Estimated by a model fitted to DFT

{"formula": "P63/mcm Sc5Si3(0001) on Fd-3m Ge(111)", "xc": "ML-estimated r2SCAN+rVV10", "remark": "this method failed a lab check: work of separation", "work of separation [J/m²]": 2.51}
{"formula": "hexagonal C (0001)/rhombohedral InF₃ (10-14) junction", "xc": "ML-estimated r2SCAN+rVV10", "remark": "this method failed a lab check: work of separation", "work of separation [J/m²]": 0.3}
{"formula": "hexagonal Hf (0001)/body-centered cubic Mo (100) junction", "xc": "ML-estimated r2SCAN+rVV10", "work of separation [J/m²]": 4.96}
{"formula": "B2 TbZn (110)/cubic TiRu (110) junction", "xc": "ML-estimated r2SCAN+rVV10", "work of separation [J/m²]": 3.36}
{"formula": "La(111) on Ta2C(0001) (anti-CdI2 structure)", "xc": "ML-estimated r2SCAN+rVV10", "remark": "this method has passed no lab check, and failed one on pairs that react", "work of separation [J/m²]": 3.06}
{"formula": "I4/m Nb5Te4(100) on P4/nmm LiOH(001)", "xc": "ML-estimated r2SCAN+rVV10", "remark": "this method failed a lab check: work of separation", "work of separation [J/m²]": 0.11}
{"formula": "rhombohedral KYS₂ (10-14)/tetragonal BaTiO₃ (110) junction", "xc": "ML-estimated r2SCAN+rVV10", "work of separation [J/m²]": 1.12}
{"formula": "rhombohedral BiAlO₃ (11-20)/cubic HgF₂ (110) junction", "xc": "ML-estimated r2SCAN+rVV10", "work of separation [J/m²]": 1.95}